Estimates, from a fitted model

Columns: ML-estimated band gap [electron-volts]; ML-estimated room-temperature thermal conductivity [W/(m K)]; ML-estimated Debye temperature [kelvins]; ML-estimated formation enthalpy [eV/atom]; ML-estimated incompressibility [gigapascals]
Al2(CN2)3: 4.7 8.8 611 -0.45 84
Ag0.21Rb0.14Bi0.55I2: 1.6 0.254 106 -0.50 14.3
Si0.4Ge0.6O2: 6.3 8.7 443 -2.42 48.4
CdAl4Sb3.76As0.24S: 1.5 3.93 260 -0.39 56
Co4Ge2Br3: 1.6 3.42 207 -0.40 34.7
SiAs0.4P0.6: 1.7 16.0 326 -0.30 33.0
TlSm0.3La0.7Te2: 1.1 0.69 151 -1.20 29.7
Al0.14Ga0.86Sb: 0.9 12.0 273 -0.23 57